Estimates from a network trained on simulations for possibly hypothetical materials

AlSb0.0625As0.9375–Al0.625In0.375As heterointerface (substrate: InP(001)) | ML-HSE06 with spin–orbit coupling (remark: this method failed a lab check) | VBO (first layer relative to the second layer) -0.01 eV
GaSb–Ga0.875In0.125Sb heterointerface (substrate: GaAs(001)) | ML-HSE06 with spin–orbit coupling (remark: this method failed a lab check) | VBO (first layer relative to the second layer) -0.05 eV
Mg0.25Zn0.75Se–InP heterointerface (substrate: InP(110)) | ML-HSE06 with spin–orbit coupling (remark: this method failed a lab check) | VBO (first layer relative to the second layer) -0.60 eV
In0.1875Al0.8125As0.9375P0.0625–Al0.4375Ga0.5625As0.5625P0.4375 heterointerface (substrate: ZnSe0.5Te0.5(001)) | ML-HSE06 with spin–orbit coupling (remark: this method failed a lab check) | VBO (first layer relative to the second layer) -0.19 eV
AlSb–In0.75Al0.1875Ga0.0625As0.75Sb0.25 heterointerface (substrate: GaAs(001)) | ML-HSE06 with spin–orbit coupling (remark: this method failed a lab check) | VBO (first layer relative to the second layer) 0.17 eV
CdSe0.8125S0.1875–CdSe0.25S0.75 heterointerface (substrate: InAs(001)) | ML-HSE06 with spin–orbit coupling (remark: this method failed a lab check) | VBO (first layer relative to the second layer) 0.18 eV
In0.875Ga0.125As0.25P0.75–AlSb heterointerface (substrate: GaP0.25Sb0.75(001)) | ML-HSE06 with spin–orbit coupling (remark: this method failed a lab check) | VBO (first layer relative to the second layer) -0.66 eV
In0.625Al0.375As/In0.625Ga0.375As0.4375P0.5625 on InP(110) | ML-HSE06 with spin–orbit coupling (remark: this method failed a lab check) | VBO (first layer relative to the second layer) 0.04 eV
Ga0.8125In0.1875N–Ga0.75Al0.25N heterointerface (substrate: Al0.75Ga0.25N(0001)) | ML-HSE06 with spin–orbit coupling (remark: this method failed a lab check) | VBO (first layer relative to the second layer) 0.48 eV
GaSb0.625As0.375–GaSb0.8125As0.1875 heterointerface (substrate: InP(110)) | ML-HSE06 with spin–orbit coupling (remark: this method failed a lab check) | VBO (first layer relative to the second layer) -0.20 eV
GaSb0.4375As0.5625–Al0.75In0.25As heterointerface (substrate: InP(001)) | ML-HSE06 with spin–orbit coupling (remark: this method failed a lab check) | VBO (first layer relative to the second layer) 0.71 eV
Cd0.3125Zn0.6875Se–Al0.375Ga0.625As0.625Sb0.375 heterointerface (substrate: Zn0.125Cd0.875Se(001)) | ML-HSE06 with spin–orbit coupling (remark: this method failed a lab check) | VBO (first layer relative to the second layer) -0.98 eV
Cd0.625Zn0.375Se–MgSe0.6875S0.3125 heterointerface (substrate: Zn0.625Cd0.375Se(001)) | ML-HSE06 with spin–orbit coupling (remark: this method failed a lab check) | VBO (first layer relative to the second layer) 1.03 eV
GaP0.375As0.625–Ga0.8125Al0.1875As heterointerface (substrate: GaAs(001)) | ML-HSE06 with spin–orbit coupling (remark: this method failed a lab check) | VBO (first layer relative to the second layer) 0.00 eV
CdSe0.4375S0.5625–CdSe0.5S0.5 heterointerface (substrate: ZnTe(001)) | ML-HSE06 with spin–orbit coupling (remark: this method failed a lab check) | VBO (first layer relative to the second layer) -0.01 eV
AlP–Zn0.4375Cd0.4375Mg0.125Se heterointerface (substrate: GaAs(001)) | ML-HSE06 with spin–orbit coupling (remark: this method failed a lab check) | VBO (first layer relative to the second layer) 0.06 eV
CdSe0.5625S0.4375–Ga0.25In0.75As heterointerface (substrate: GaAs(110)) | ML-HSE06 with spin–orbit coupling (remark: this method failed a lab check) | VBO (first layer relative to the second layer) -1.09 eV
GaSb–MgSe heterointerface (substrate: InAs(001)) | ML-HSE06 with spin–orbit coupling (remark: this method failed a lab check) | VBO (first layer relative to the second layer) 2.32 eV
Hg0.5Mg0.5Se/In0.1875Al0.8125As0.5Sb0.5 on GaSb(001) | ML-HSE06 with spin–orbit coupling (remark: this method failed a lab check) | VBO (first layer relative to the second layer) -0.92 eV
Al0.5625Ga0.4375As/In0.25Ga0.75As0.6875P0.3125 on GaAs(001) | ML-HSE06 with spin–orbit coupling (remark: this method failed a lab check) | VBO (first layer relative to the second layer) -0.25 eV
In0.375Ga0.625As0.125Sb0.875/InP0.4375Sb0.5625 on InAs(001) | ML-HSE06 with spin–orbit coupling (remark: this method failed a lab check) | VBO (first layer relative to the second layer) 0.26 eV
In0.8125Al0.125Ga0.0625As–In0.1875Ga0.8125As0.75Sb0.25 heterointerface (substrate: InP(110)) | ML-HSE06 with spin–orbit coupling (remark: this method failed a lab check) | VBO (first layer relative to the second layer) -0.21 eV
Cd0.625Zn0.375Se–In0.6875Al0.3125As0.875P0.125 heterointerface (substrate: InP(001)) | ML-HSE06 with spin–orbit coupling (remark: this method failed a lab check) | VBO (first layer relative to the second layer) -0.64 eV
In0.5Ga0.5As0.9375Sb0.0625–Al0.875In0.125As heterointerface (substrate: InP(001)) | ML-HSE06 with spin–orbit coupling (remark: this method failed a lab check) | VBO (first layer relative to the second layer) 0.43 eV